tetragonal VNi₃(101) deposited on tetragonal Mo₃B₂(100)
functional: ML-r2SCAN+rVV10
contact potential: 0.18 eV

monoclinic CuAl(001) deposited on face-centered cubic Au(111), fit 2
functional: ML-r2SCAN+rVV10
contact potential: -0.94 eV

trigonal NiTe₂(0001) deposited on hexagonal WC(10-11)
functional: ML-r2SCAN+rVV10
contact potential: 0.44 eV

orthorhombic Pd₇Se₄(100) deposited on tetragonal MnIr(110)
functional: ML-r2SCAN+rVV10
contact potential: 0.18 eV

hexagonal Sr(10-11) deposited on cubic YB₆(110)
functional: ML-r2SCAN+rVV10
contact potential: -2.54 eV

hexagonal Ti(0001) deposited on tetragonal Ta₄N₅(001)
functional: ML-r2SCAN+rVV10
contact potential: 1.75 eV

FeB-type TiB(001) deposited on cubic YB₆(111)
functional: ML-r2SCAN+rVV10
contact potential: -0.55 eV

orthorhombic ZrPtGe(001) deposited on orthorhombic Cr₃C₂(100)
functional: ML-r2SCAN+rVV10
contact potential: 0.27 eV